Neural-network predictions for real and hypothetical materials (not calculations).

formula; symmetry; system; theory; remark; formation energy with Fermi level in mid gap [eV]
ordered Ge0.75Si0.25O2; I-42m, no. 121; interstitial O, growth conditions most conducive to defect formation; ML-r2SCAN with HSE06 band edges; further charges may be stable; 3.45